At the ML-r2SCAN+rVV10 level, tetragonal Ca8 P6 Po3 Zn4 in I4/mcm, #140 shows a rigidity modulus of 34.4 GPa.
According to ML-HSE06 + SOC, the interface of GaSb with GaAsSb (81.25% Sb) on a (001) In0.4375Al0.5625P substrate (remark: this method failed a lab check) has a ΔEv (GaSb relative to GaAs0.1875Sb0.8125) of 0.18 eV.
According to ML-DFT (PBEsol), the tetragonal Ag2 Ca1 Pd4(105) surface in I4/mmm, #139 has an electron work function of 4.26 eV.
At the ML-r2SCAN+rVV10 level, tetragonal Au3 Ba8 Ga28 Pt1 in P-4m2, #115 shows a bulk elastic modulus of 58 GPa.
According to ML-DFT (r2SCAN), Sr3BiN in Pc has a predicted VBM–CBM gap of 0.91 eV.
At the ML-r2SCAN+rVV10 level, the Pd(100)/monolayer Sb2Te3 junction shows an unrelaxed work of separation W_sep of 2.36 J/m2.
At the ML model of a dielectric-dependent hybrid + SOC level, BiGaO3/SrHf0.5Ti0.5O3 on SrTiO3(001) (remark: this method failed a lab check) shows a ΔEv (BiGaO3 relative to SrHf0.5Ti0.5O3) of 1.14 eV.
At the ML-DFT (r2SCAN) level, monoclinic O7 Ti2 Tl2 in P21/m, #11 shows an average electron effective mass of 0.47 m₀.
According to ML-r2SCAN with HSE06's shift, non-crystalline hafnium magnesium oxynitride (Hf0.86Mg0.14O0.873N0.658) (remark: a learned potential made the glass; this method failed a lab check) has a predicted Eg (Tauc) of 3.40 eV.
According to ML-r2SCAN+rVV10, amorphous Hf75Sc20Si5 oxynitride with 19% N (remark: a learned potential made the glass) has a ΔEf of -3.31 eV/atom.
At the ML-DFT (r2SCAN) level, B and Ta on each other's sites in rhombohedral B1 Ta3 in R-3c, #167 (charge: 0) shows a site-exchange energy for two neighboring atoms of 7.25 eV.
According to ML-r2SCAN+rVV10 with HSE06 band edges, Im-3m Nb(110) on P3121 AlAsO4(0001) (remark: this method failed a lab check) has an Ec − EF at the interface of 0.91 eV.
At the ML-DFT (r2SCAN) level, spinel magnesium thioaluminate shows an orientation-averaged linear expansion coefficient α(300 K) of 7.7 10⁻⁶/K.
According to ML-r2SCAN+U and HSE06, cubic Ba2 Cu1 O6 Ta1 in Fm-3m, #225 has an εs of 36.6.
According to ML-r2SCAN+rVV10, monoclinic Ca2 Se13 Si2 V4 in P21, #4 has a rigidity modulus of 21.6 GPa.
At the ML-DFT (r2SCAN) level, rhombohedral Cr1 Ga5 Ta5 Zn3 in R-3m, #166 shows a predicted VBM–CBM gap of 0.00 eV.
At the ML-DFT (r2SCAN) level, La3Mg7Ge4 in Immm shows a predicted VBM–CBM gap of 0.00 eV.
According to ML-r2SCAN+rVV10 with HSE06 band edges, the NbSe2/monolayer SnSe junction (remark: this method failed a lab check) has an Ec − EF at the interface of 1.55 eV.
At the ML-DFT (r2SCAN) level, the cubic Li1 Pd2 Rh1(110) surface in Fm-3m, #225 shows an electron work function of 4.39 eV.
According to ML-r2SCAN+U, tetragonal F6 Mg1 Mn2 in P42/mnm, #136 has a rigidity modulus of 35.3 GPa.
According to ML-r2SCAN+rVV10, amorphous B47Si23Al18La12 oxide (remark: a learned potential made the glass) has a ΔEf of -2.92 eV/atom.
At the ML model of the study of a defect (r2SCAN, against HSE06's band edges) level, a Ta atom occupying a Th lattice site (TaTh) in orthorhombic Se5 Th2 in Pbcn, #60 (remark: further charges may be stable) shows an E_f(defect) at EF = (EV + EC)/2 for the most favorable chemical potentials of 2.87 eV.
At the ML-r2SCAN+rVV10 level, amorphous Ge38Te29S20Se13 (remark: a learned potential made the glass) shows a mass density ρm of 4.52 g cm⁻³.
According to ML-DFT (r2SCAN), the (10-1) surface of NbAsO4 in P-1 has a surface energy of 0.43 J/m2.
At the ML-r2SCAN+rVV10 with HSE06 band edges level, Ni(001) deposited on Sr2TiO4(001) (K2NiF4 structure) shows an Ec − EF at the interface of 0.56 eV.
At the ML-r2SCAN with HSE06's shift level, non-crystalline As0.55Te0.34Sn0.07Sb0.04 (remark: a learned potential made the glass; this method failed a lab check) shows a predicted Eg (Tauc) of 0.47 eV.
According to ML-HSE06 + SOC, the interface of Al0.4375Ga0.5625As0.625P0.375 with ZnSe on a (110) GaP substrate (remark: this method failed a lab check) has a ΔEc (ZnSe relative to Al0.4375Ga0.5625As0.625P0.375) of 0.12 eV.
At the ML-DFT (r2SCAN) level, triclinic Ag1 Br1 F5 in P-1, #2 shows a rigidity modulus of 8.3 GPa.
According to ML-r2SCAN+rVV10, Ba2ZrO4(001) with a PbZrO3(001) overlayer (remark: this method failed a lab check) has a W_sep of 2.69 J/m2.
At the ML-DFT (r2SCAN) level, the monoclinic Ni3 Rh2(112) surface in C2/m, #12 shows a surface energy of 2.06 J/m2.
According to ML-DFT (r2SCAN), Si and Pd on each other's sites in tetragonal Ca1 Pd2 Si2 in I4/mmm, #139 (charge: 0) has a site-exchange energy for two neighboring atoms of 1.33 eV.
At the ML-HSE06 + SOC level, the interface of ZnTe with In0.0625Al0.25Ga0.6875As0.375Sb0.625 on a (001) AlSb substrate (remark: this method failed a lab check) shows a ΔEv (ZnTe relative to In0.0625Al0.25Ga0.6875As0.375Sb0.625) of -0.53 eV.